compound; symmetry; system; method; formation energy of a pair of neighbouring anti-site defects [eV]
MnV2Te3Se8; #166; Mn_Se + Se_Mn antisite pair, charge: 0; ML-r2SCAN+rVV10; 1.92